# Properties predicted by machine learning for real and hypothetical materials

With ML-r2SCAN+rVV10, we obtain for Pt(111) on Ta-ended TaN(10−11) (tungsten carbide structure) (remark: this method failed a lab check) a work of separation of 5.44 J/m².

Calculations on the (010) triclinic NaAuScInO4 surface (No. 1) with ML-r2SCAN+rVV10 yield a surface energy of 1.09 J/m2.

Calculations on tetragonal Mn2CdTe3 (No. 131) with ML-DFT-r2SCAN yield a bulk modulus of 33.6 GPa.

With ML-r2SCAN with HSE06 band edges, we obtain for Fe substituting for Ge in trigonal RaGe4O9 (No. 150) (remark: further charges may be stable) a transition level above valence band (0/-1) of 2.44 eV.

With ML-DFT-r2SCAN, we obtain for Sr4Bi2Se (Pbam) an electron effective mass of 0.160 m_e.

Calculations on Ag(001) on LiCl(110) (rock salt structure) with ML-r2SCAN+rVV10 with HSE06 band edges yield an electron barrier of 3.73 eV.

Calculations on amorphous Ta53Si26Ni21 oxynitride with 28% N with ML-DFT-r2SCAN (remark: a learned potential made the glass) yield a static dielectric constant of 15.4.

Calculations on the interface between Hf2Si and GaSb(001) with ML-r2SCAN with HSE06 band edges (remark: this method failed a lab check) yield an electron barrier of 0.42 eV.

Calculations on rhombohedral Lu4C3 (No. 166) with ML-DFT-r2SCAN yield a mean linear thermal expansion at 300 K of 7.4 ppm/K.

With ML-DFT-HSE06, we obtain for orthorhombic K2PtTe (No. 63) a predicted band gap of 1.09 eV.

With ML-DFT-r2SCAN, we obtain for the Ni(Rh) alloy at 850 K a free energy of segregation to grain boundaries of -0.24 eV.

With ML-DFT-HSE06, we obtain for monoclinic CaSi(AsO4)2 (No. 12) a predicted band gap of 5.35 eV.

With ML-r2SCAN with HSE06 band edges, we obtain for As on O's site in AgBi3O2(PO4)2 (P1) (remark: further charges may be stable) a transition level above valence band (0/-1) of 1.48 eV.

Calculations on Pm-3m KMgH3(110) on F-43m ZrCoBi(110) with ML-r2SCAN+rVV10 with HSE06 band edges yield a valence offset (film less substrate) of -2.40 eV.

Calculations on the Au(Tl) alloy at 600 K with ML-DFT-r2SCAN yield a free energy of segregation to grain boundaries of -0.38 eV.

With an ML model of the study of a defect (r2SCAN+rVV10, against HSE06's band edges), we obtain for Zr substituting for N in monoclinic MgAl2SnN4 (No. 7) (remark: further charges may be stable) a defect's formation energy in mid-gap, under the growth that favours it of 6.50 eV.